Surrogate-model predictions

| Formula | Method | Ideal work of separation (W_sep) [J m⁻²] |
|---|---|---|
| rhombohedral Ba₂BiSbO₆(112̄0)/cubic CsF(100) stack | surrogate r2SCAN+rVV10 | 0.4 |
| Fm-3m MgO(100) on Fdd2 Ba3P4(010) | surrogate r2SCAN+rVV10 | 0.4 |